Estimated by a model fitted to DFT

formula & case & method & pairing energy for (P$_{\mathrm{O}}$–Ni$_{\mathrm{i}}$)$^{+1}$ from P$_{\mathrm{O}}^{0}$ + Ni$_{\mathrm{i}}^{+1}$ (positive = bound) [eV] \\
\hline
ferroelectric orthorhombic HfO$_{2}$ & P on the O site paired with Ni at an interstitial site (P$_{\mathrm{O}}$–Ni$_{\mathrm{i}}$) & ML-HSE06 & 1.22 \\